melt-quenched amorphous B16As84 by ML-r²SCAN+rVV10 (remark: a learned potential made the glass) => formation energy 0.03 eV/atom